Estimates, from a fitted model

# ML-estimated c lattice parameter [Å]; ML-estimated heat of formation [eV/at.]; ML-estimated heat conductivity [W/(m K)]; ML-estimated mean atomic volume [Å^3]
Cs6Br4O (space group R-3c) | 14.51 -1.83 0.47 42
CaMo0.2W0.8O4 (space group I41/a) | 12.40 -2.76 3.1 13.0
Mg2NBr (space group R-3m) | 19.99 -1.28 4.7 15.5
Mg3Al (space group R32) | 7.78 -0.04 73 21
Y2TeO2 (space group I4/mmm) | 12.41 -3.27 4.9 19.0
InAlCuO4 (space group R-3m) | 19.67 -2.13 6.6 10.9
LaGa0.5Al1.5Au3 (space group P6/mmm) | 6.06 -0.65 14 19.6
BaSb3 (space group R-3m) | 10.94 -0.61 1.9 34